According to ML-r2SCAN, intermetallic Nb4Co5Cu3Ru2 (Cmmm) has a formation energy of -0.1 eV/atom.